Surrogate-model predictions

ML-r2SCAN+rVV10 predicts that the hexagonal ScB2(11-20)/TiSi2(010) [Cmcm] interface has an ideal work of separation of 3.46 J/m^2.
ML-r2SCAN+rVV10 predicts that P42/mnm MgTa2O6(100) on Fm-3m KBr(100) has an ideal work of separation of 0.46 J/m^2.
ML-r2SCAN+rVV10 predicts that a Ni(111) coating on YB6(111) (remark: this method has passed no lab check, and failed one on pairs that react) has an ideal work of separation of 3.14 J/m^2.
ML-r2SCAN+rVV10 gives the fcc Au(100)/orthorhombic Mg2SiO4(101) interface (remark: this method failed a lab check: work of separation) an ideal work of separation of 1.04 J/m^2.
ML-r2SCAN+rVV10 predicts that the orthorhombic Bi2SiO5(100)/pyrochlore Ca2Ta2O7(100) interface has an ideal work of separation of 2.17 J/m^2.
ML-r2SCAN+rVV10 gives P63/mmc Ti3Al(10-10) on Fm-3m Cu(110) an ideal work of separation of 3.45 J/m^2.
ML-r2SCAN+rVV10 gives Cmcm ZrTe5(010) on Fdd2 Y3Ge5(010) an ideal work of separation of 0.72 J/m^2.
ML-r2SCAN+rVV10 predicts that the hexagonal Nb5N6(10-10)/cubic YZn(110) interface has an ideal work of separation of 3.43 J/m^2.
ML-r2SCAN+rVV10 gives the pyrite-type PdSb2(100)/tetragonal BaTiO3(100) interface (remark: this method failed a lab check: work of separation) an ideal work of separation of 0.57 J/m^2.
ML-r2SCAN+rVV10 gives an Ag(111) coating on zinc blende-type SiC(110) (remark: this method failed its lab check) an ideal work of separation of 1.94 J/m^2.
ML-r2SCAN+rVV10 gives the trigonal CdAs2O6(10-10)/ε-ZnO2H2(001) interface an ideal work of separation of 1.45 J/m^2.
ML-r2SCAN+rVV10 gives Pnma SrRuO3(010) on Fd-3m Co3O4(100) (remark: this method failed a lab check: work of separation) an ideal work of separation of 2.92 J/m^2.